- YZrMnZn5Co in R3m, no. 160: ML-r²SCAN σ_abs/V for a small spherical nanoparticle in water at λ = 700–1350 nm 4.79 μm²/μm³